Estimated by a model fitted to DFT

Calculations on I4/mmm tungsten disilicide (001) grown on Pa-3 magnesium ditelluride (100) with estimated r2SCAN+rVV10 (remark: this method failed a lab check: work of separation) yield a work of separation of 0.91 J/m².